Estimated by a model fitted to DFT

zinc-blende InP in F-43m, Al on In's site next to interstitial H by ML-HSE06 (remark: shallow levels aren't counted) → transition level below conduction band (+1/-1) 0.05 eV
wurtzite GaN in P6<sub>3</sub>mc, pair made of substitutional yttrium on the gallium site and a hydrogen interstitial defect by ML-estimated HSE06 → binding energy (positive if they attract) (Y_Ga(0) + H_i(+1) → Y_Ga–H_i(+1)) 0.54 eV
4H-SiC, pair made of substitutional phosphorus on the silicon site and a copper interstitial defect by ML-estimated HSE06 → binding energy (positive if they attract) (P_Si(+1) + Cu_i(-1) → P_Si–Cu_i(0)) 0.84 eV
alpha-Al2O3 in R-3c, Be on Al's site next to interstitial N by estimated HSE06 (remark: shallow levels aren't counted) → transition level above valence band (0/-1) 3.63 eV
α-quartz SiO<sub>2</sub>, pair made of substitutional carbon on the oxygen site and substitutional zinc on the silicon site by surrogate HSE06 (remark: shallow levels aren't counted) → transition level above valence band (0/-1) 4.32 eV
orthorhombic HfO<sub>2</sub> in Pca2<sub>1</sub>, vacancy-mediated phosphorus diffusion on the oxygen sublattice, polar orthorhombic, q = 0 by ML-predicted r2SCAN → migration barrier 2.23 eV
cubic GaP in F-43m, nitrogen diffusing interstitially, zinc-blende, q = 0 by ML-r2SCAN → migration barrier 1.36 eV
diamond cubic Si, pair made of a substitutional bismuth atom and an iron interstitial defect by ML-predicted HSE06 → binding energy (positive if they attract) (Fermi level at mid-gap) -0.13 eV
cubic MgO in Fm-3m, iron diffusing interstitially, rock-salt, q = +3 by ML-r2SCAN → migration barrier 0.88 eV
c-BN, pair made of substitutional carbon on the boron site and substitutional indium on the boron site by surrogate HSE06 → binding energy (positive if they attract) (C_B(-1) + In_B(0) → C_B–In_B(-1)) 0.93 eV
β-Ga<sub>2</sub>O<sub>3</sub> in C2/m, pair made of substitutional fluorine on the oxygen site and substitutional rhenium on the gallium site by estimated HSE06 → binding energy (positive if they attract) (F_O(+1) + Re_Ga(+3) → F_O–Re_Ga(+4)) -1.36 eV
AlN in P63mc, Ti migration by the interstitial mechanism, wurtzite, charge +3 by estimated HSE06 → migration barrier 2.03 eV
rutile TiO2 in P42/mnm, F on O's site next to Fe on Ti's site by estimated HSE06 (remark: shallow levels aren't counted) → transition level above valence band (0/-1) 3.03 eV
tetragonal ZrO<sub>2</sub> in P4<sub>2</sub>/nmc, indium diffusing interstitially, tetragonal, q = +3 by estimated r2SCAN → migration barrier 2.22 eV
zircon-type ZrSiO<sub>4</sub>, pair made of substitutional hafnium on the zirconium site and substitutional lutetium on the zirconium site by ML-HSE06 (remark: shallow levels aren't counted) → transition level above valence band (0/-1) 0.4 eV
cubic In<sub>2</sub>O<sub>3</sub> in Ia-3, tungsten diffusing interstitially, bixbyite, q = +2 by ML-predicted r2SCAN → migration barrier 1.89 eV